Machine-learning estimates, not calculations

Q: What does estimated r2SCAN+rVV10 give for YSi2(10-11) [P6/mmm] on RbSmO2(0001) [R-3m] (remark: this method failed a lab check: work of separation)?
A: The work of separation is 0.3 J/m².

Q: What does estimated r2SCAN+rVV10 give for TiRe(111) [Pm-3m] on GeSe(001) [Pnma] (remark: this method failed a lab check: work of separation)?
A: The work of separation is 2.86 J/m².

Q: What does estimated r2SCAN+rVV10 give for P6/mmm ThNi2(10-11) on Fm-3m Mg2Sn(110) (remark: this method failed a lab check: work of separation)?
A: The work of separation is 1.78 J/m².

Task: estimate the estimated r2SCAN+rVV10 result for As(0001) [R-3m] on AlP(111)A [F-43m] (remark: this method failed a lab check: work of separation).
Answer: work of separation 0.97 J/m²

Q: What does estimated r2SCAN+rVV10 give for ErMg(110) [Pm-3m] on LaCu2(10-11) [P6/mmm]?
A: The work of separation is 2.15 J/m².

Task: estimate the estimated r2SCAN+rVV10 result for TbZn(110) [Pm-3m] on NbAs(001) [I41md].
Answer: work of separation 3.38 J/m²

Task: estimate the estimated r2SCAN+rVV10 result for Zn(0001) on MoB(110) (α-MoB structure) (remark: this method has passed no lab check, and failed one on pairs that react).
Answer: work of separation 2.46 J/m²

Task: estimate the estimated r2SCAN+rVV10 result for a Cu(111)/YOF(0001) stack (remark: this method failed a lab check: a work of adhesion's change between two substrates).
Answer: work of separation 0.45 J/m²

Task: estimate the estimated r2SCAN+rVV10 result for RuAl(100) [Pm-3m] on CdS(10-10) [P63mc] (remark: this method failed a lab check: work of separation).
Answer: work of separation 2.28 J/m²

Task: estimate the estimated r2SCAN+rVV10 result for Ni3N(0001) [P6322] on Ge(110) [Fd-3m] (remark: this method failed a lab check: work of separation).
Answer: work of separation 3.3 J/m²

Q: What does estimated r2SCAN+rVV10 give for W(100) [Im-3m] on Tm(10-11) [P63/mmc]?
A: The work of separation is 3.89 J/m².

Task: estimate the estimated r2SCAN+rVV10 result for ThGe(100) [Fm-3m] on TaRu(101) [P4/mmm].
Answer: work of separation 3.13 J/m²

Task: estimate the estimated r2SCAN+rVV10 result for Pbcn W2C(101) on Pm-3n Mo3Si(111).
Answer: work of separation 5.3 J/m²

Q: What does estimated r2SCAN+rVV10 give for LaNi2(111) [Fd-3m] on Hf3Te2(001) [I4/mmm]?
A: The work of separation is 1.15 J/m².

Task: estimate the estimated r2SCAN+rVV10 result for a Ba(110)/MgB-terminated MgB2(10−14) stack (remark: this method has passed no lab check, and failed one on pairs that react).
Answer: work of separation 1.57 J/m²

Q: What does estimated r2SCAN+rVV10 give for Ti8C5(0001) [R-3m] on Ti2GaN(0001) [P63/mmc]?
A: The work of separation is 5.96 J/m².